Approximate values from a learned model for possibly hypothetical materials (not first-principles results).

compound  symmetry  theory  result
TlScSe2  R-3m  ML-HSE06 with spin-orbit coupling where it matters, averaged at 300 K, over all directions  avg. mh* at the HSE06 level 0.237 m0
NbCu6Bi3Te10  I41md  ML-r²SCAN+rVV10  hole eff. mass 0.71 m0
SrMgSbCl  R-3m  ML-r²SCAN+rVV10, without spin-orbit coupling, averaged at 300 K, over all directions  average hole effective mass 0.87 m0
Ta2VTc2Sn2O14  C2/c  ML-r²SCAN+U  hole eff. mass 4.6 m0
Rb2N2S  Pccm  ML-r²SCAN+rVV10  hole eff. mass 3.5 m0
TlAsS2  Pmc21  ML-r²SCAN+rVV10  hole eff. mass 0.84 m0
Ag2WSe4  I-42m  ML-r²SCAN+rVV10  hole eff. mass 0.86 m0
CrGeSbO6  P42nm  ML-r²SCAN+U  hole eff. mass 8.4 m0